Approximate values: calculated results with some random noise added.

System: Mg on Hf's site next to Sr on Hf's site in monoclinic HfO2 (P21/c) (remark: the host may rearrange around Mg_Hf–Sr_Hf(0)); functional: approximate HSE; metastable (0/-1) CTL above the VBM: 1.74 eV.
Applied to N on O's site in β-Ga2O3 (C2/m), approximate r²SCAN gives the metastable (+4/+3) CTL above the VBM as about 0.45 eV.
Property: metastable (+3/+2) CTL above the VBM; system: the C–Ta complex (C_O–Ta_Hf) in ordered Hf0.5Zr0.5O2 (Pc, atomically ordered alloy); approximate HSE value: 3.31 eV.
In the approximate PBE0 description of the vacancy–H complex (Vac_Zr–H_i) in zircon-type ZrSiO4 (remark: the host may rearrange around v_Zr–H_i(+1); the host may rearrange around v_Zr–H_i(0)), the metastable (+1/0) CTL above the VBM is about 1.7 eV.
Using approximate r²SCAN, we find that the metastable (0/-1) CTL above the VBM for an O vacancy defect (Vac_O) in wurtzite beryllium oxide is 7.47 eV.
Checked the approximate r²SCAN metastable (+1/0) CTL above the VBM for the Al–Ga complex (Al_Mg–Ga_Mg) in B1 magnesium oxide and got 4.17 eV.
When the C–Sc complex (C_O–Sc_Zr) in baddeleyite (zirconia) is treated with approximate r²SCAN, the metastable (+2/+1) CTL above the VBM is about 2.1 eV.
For the S–Ti complex (S_O–Ti_Ga) in beta-gallium oxide (C2/m), the metastable (+2/+1) CTL above the VBM at the approximate HSE level of theory is 1.2 eV.
With exchange and correlation described by approximate r²SCAN, the metastable (+1/0) CTL above the VBM for the Be–vacancy complex (Be_Al–Vac_As) in zinc-blende aluminum arsenide (F-43m) is 0.1 eV.
Within the approximate HSE approximation, the metastable (+4/+3) CTL above the VBM for C on O's site next to N on O's site in monoclinic ZrO2 (P21/c) (remark: a level of C_O–N_O may be missing) takes the value about 1.50 eV.
The approximate r²SCAN metastable (0/-1) CTL above the VBM for the F–Mg complex (F_C–Mg_Si) in 4H-silicon carbide (P63mc) is about 1.56 eV.
Approximate HSE | the C–F complex (C_O–F_i) in low quartz (silica) (remark: C_O–F_i(+3) can rearrange into a lower defect; C_O–F_i(+3) may not be converged; C_O–F_i can rearrange into a lower defect; the host may rearrange around C_O–F_i(+3)) | metastable (+3/+2) CTL above the VBM | 1.9 eV
Approximate HSE puts the metastable (-1/-2) CTL above the VBM for the H–N complex (H_i–N_i) in monoclinic hafnium oxide (remark: H_i–N_i(-2) can rearrange into a lower defect; the host may rearrange around H_i–N_i(-2); H_i–N_i can rearrange into a lower defect) at 2.56 eV.
Density functional theory with approximate HSE puts the metastable (+4/+3) CTL above the VBM for the C–Ca complex (C_O–Ca_Hf) in monoclinic hafnium oxide (P21/c) (remark: the host may rearrange around C_O–Ca_Hf(+4)) at 3.25 eV.
System: the Al–Cl complex (Al_Zn–Cl_Se) in cubic zinc selenide; functional: approximate r²SCAN; metastable (+2/+1) CTL above the VBM: about 1.8 eV.
